According to ML-r²SCAN+rVV10, a cubic zinc sulfide (110)/cubic calcium sulfide (100) junction (remark: this method failed a lab check) has a work of interfacial separation of 0.4 J/m2.
According to ML-r²SCAN+rVV10, a cubic rubidium iodide (110)/monoclinic alumina(100) junction (remark: this method failed a lab check) has a work of interfacial separation of 0.2 J/m2.
According to ML-r²SCAN+rVV10, a cubic TmNiSb(110)/rhombohedral RbLuS<sub>2</sub>(10-14) junction (remark: this method failed a lab check) has a work of interfacial separation of 0.9 J/m2.
According to ML-r²SCAN+rVV10, a tetragonal niobium phosphide (001)/cubic hafnium nitride (100) junction (remark: this method failed a lab check) has a work of interfacial separation of 3.1 J/m2.
According to ML-r²SCAN+rVV10, a cubic potassium magnesium fluoride (110)/cubic zinc sulfide (100) junction, coincidence cell 2 (remark: this method failed a lab check) has a work of interfacial separation of 0.6 J/m2.
At the ML-r²SCAN+rVV10 level, P63/mmc V2AlC(0001) on I-42d ZnSiAs2(110), fit 2 (remark: this method failed a lab check) shows a work of interfacial separation of 3.2 J/m2.
According to ML-r²SCAN+rVV10, a tetragonal germanium dioxide (100)/cubic zinc selenide (111)B junction, coincidence cell 2 (remark: this method failed a lab check) has a work of interfacial separation of 0.4 J/m2.
According to ML-r²SCAN+rVV10, Im-3m Na(111) on I4/mmm PbF4(001) (remark: this method failed a lab check) has a work of interfacial separation of 4.6 J/m2.
According to ML-r²SCAN+rVV10, a cubic scandium monosulfide (100)/hexagonal lead iodide (0001) [4H polytype] junction (remark: this method failed a lab check) has a work of interfacial separation of 0.4 J/m2.
At the ML-r²SCAN+rVV10 level, a cubic rubidium calcium fluoride (110)/cubic barium stannate (100) junction (remark: this method failed a lab check) shows a work of interfacial separation of 1.1 J/m2.
At the ML-r²SCAN+rVV10 level, a cubic boron phosphide (110)/trigonal platinum diselenide (0001) junction (remark: this method failed a lab check) shows a work of interfacial separation of 0.4 J/m2.
At the ML-r²SCAN+rVV10 level, a hexagonal NbAu<sub>2</sub>(11-20)/orthorhombic antimony selenide (100) junction (remark: this method failed a lab check) shows a work of interfacial separation of 1.6 J/m2.
At the ML-r²SCAN+rVV10 level, a cubic silver(111)/hexagonal indium(III) selenide (10-10) junction (remark: this method failed a lab check) shows a work of interfacial separation of 0.9 J/m2.
According to ML-r²SCAN+rVV10, a cubic silicon(111)/tetragonal lithium cyanamide (101) junction (remark: this method failed a lab check) has a work of interfacial separation of 1.0 J/m2.
At the ML-r²SCAN+rVV10 level, a rhombohedral Pt<sub>3</sub>Te<sub>4</sub>(0001)/tetragonal tin dioxide (100) junction (remark: this method failed a lab check) shows a work of interfacial separation of 0.4 J/m2.
At the ML-r²SCAN+rVV10 level, a hexagonal Mo<sub>2</sub>GaC(0001)/trigonal Mg<sub>4</sub>Nb<sub>2</sub>O<sub>9</sub>(0001) junction (remark: this method failed a lab check) shows a work of interfacial separation of 1.4 J/m2.